# Neural-network predictions for known or invented materials (not calculations)

ML-r2SCAN meta-GGA run on Sc3AlCo8Sn16 (R-3m) finished: absorption of a small sphere in water (700 to 1350 nm) = 4.49 μm²/μm³
ML-r2SCAN meta-GGA run on ZrRhGa4 (Cmcm) finished: absorption of a small sphere in water (700 to 1350 nm) = 4.02 μm²/μm³
ML-r2SCAN meta-GGA run on CaSn8Pd4 (I4/mmm) finished: absorption of a small sphere in water (700 to 1350 nm) = 3.55 μm²/μm³
ML-r2SCAN meta-GGA run on WRu3Ga2 (P4/mmm) finished: absorption of a small sphere in water (700 to 1350 nm) = 5.23 μm²/μm³
ML-r2SCAN meta-GGA run on MgHf2Ga2 (P4/mmm) finished: absorption of a small sphere in water (700 to 1350 nm) = 4.67 μm²/μm³
ML-r2SCAN meta-GGA run on Ta6PtZr5 (Immm) finished: absorption of a small sphere in water (700 to 1350 nm) = 4.02 μm²/μm³
ML-r2SCAN meta-GGA run on Zr2Ir5AlB2 (P4/mbm) finished: absorption of a small sphere in water (700 to 1350 nm) = 4.37 μm²/μm³
ML-r2SCAN meta-GGA run on Sc6Zn2MgO (Fm-3m) finished: absorption of a small sphere in water (700 to 1350 nm) = 5.37 μm²/μm³
ML-r2SCAN meta-GGA run on Mg3GaPd12 (P4/mmm) finished: absorption of a small sphere in water (700 to 1350 nm) = 5.31 μm²/μm³
ML-r2SCAN meta-GGA run on Mg10Ni2Sn10Pd3 (P63mc) finished: absorption of a small sphere in water (700 to 1350 nm) = 3.68 μm²/μm³
ML-r2SCAN meta-GGA run on Mg2Cu3Ho (R-3m) finished: absorption of a small sphere in water (700 to 1350 nm) = 3.57 μm²/μm³
ML-r2SCAN meta-GGA run on Ca8CoGa2 (C2/m) finished: absorption of a small sphere in water (700 to 1350 nm) = 6.40 μm²/μm³